These calculated values have been blurred a little, so none is exact

Formula & System & Functional & (2-/1-) CTL above the VBM [eV] \\
\hline
monoclinic hafnium oxide & pair made of a Nb dopant on a Hf site and a Lu dopant on a Hf site (Nb_Hf–Lu_Hf) & approximate hybrid DFT (HSE06) & 4.45 \\